| Crystal | Symmetry | Theory | Workfunction [eV] |
|---|---|---|---|
| YNiBiO(101) | P4/nmm | ML-r²SCAN | 3.75 |